Approximate values from a learned model for possibly hypothetical materials (not first-principles results)

When C₁₂H₁₈Co₃N₄O₁₈ (space group P1̄) is calculated with ML-r2SCAN+U and HSE06, the electronic dielectric constant is 2.77.
We ran ML-r2SCAN on SrCuScS₃ (space group P2₁/m) and found that its electronic contribution to the dielectric constant from r2SCAN is 6.49.
We ran ML-HSE06 on AgIn₅Te₄S₄ (space group P4̄2m) and found that its electronic dielectric constant is 7.02.
When Li₂MgMn₂O₆ (space group C222₁) is calculated with ML-HSE06, the electronic dielectric constant is 4.66.
We ran ML-HSE06 on YN (space group Fm-3m) and found that its electronic dielectric constant is 8.2.
We ran ML-r2SCAN and r2SCAN+rVV10 on PtOCl₂ (space group Pca2₁) and found that its electronic dielectric constant is 6.31.
We ran ML-HSE06 on La₂SF₄ (space group R3̄m) and found that its electronic dielectric constant is 3.67.
We ran ML-r2SCAN on InGeTe (space group R3̄m) and found that its electronic contribution to the dielectric constant from r2SCAN is 10.9.
We ran ML-HSE06 on Fr₂Hf₃SnH₁₂N₁₀ (space group P3̄) and found that its electronic dielectric constant is 3.70.
We ran ML-HSE06, on the structure from r2SCAN on BiRhTeO₆ (space group P3̄1c) and found that its electronic contribution to the relative permittivity at the HSE06 level is 5.31.
When Bi2AsPO7 (space group Pban) is calculated with ML-r2SCAN and r2SCAN+rVV10, the electronic dielectric constant is 4.28.
When ZnSeO₃ (zinc selenite) (space group Pbca) is calculated with ML-r2SCAN, the electronic contribution to the dielectric constant from r2SCAN is 3.51.
We ran ML-HSE06 on YCl3 (space group Cmcm) and found that its electronic dielectric constant is 3.30.
We ran ML-r2SCAN on MgBeAlSi₂BN₆ (space group P1) and found that its electronic contribution to the dielectric constant from r2SCAN is 4.29.
When RbCuAl₂Te₄ (space group C2/m) is calculated with ML-r2SCAN, the electronic contribution to the dielectric constant from r2SCAN is 5.87.
When In₄Ti₃O₁₂ (space group P1) is calculated with ML-r2SCAN, the electronic dielectric constant is 5.26.
We ran ML-r2SCAN on Ag₄(SO₄)Te (space group P2₁3) and found that its electronic contribution to the dielectric constant from r2SCAN is 6.44.
When HfSn₁₅S₃₂ (space group P2/m) is calculated with ML-r2SCAN, the electronic contribution to the dielectric constant from r2SCAN is 6.90.
When Na₂W₂O₇ (disodium ditungstate) (space group Pnma) is calculated with ML-r2SCAN, the electronic dielectric constant is 4.45.
When Ag₂InAlTe₄ (space group I4̄) is calculated with ML-r2SCAN and r2SCAN+rVV10, the electronic dielectric constant is 8.5.
When Np2H4S (space group R-3m) is calculated with ML-r2SCAN and r2SCAN+rVV10, the electronic dielectric constant is 8.4.
When Li₂BaSn₂Te₄ (space group R3̄m) is calculated with ML-r2SCAN, the electronic contribution to the dielectric constant from r2SCAN is 10.0.
When Ra₆Sr₂Fe₄Mo₃F₃₆ (space group P1) is calculated with ML-HSE06, the electronic dielectric constant is 2.43.
When NaCoGaF₆ (space group P3̄1c) is calculated with ML-HSE06, the electronic dielectric constant is 2.02.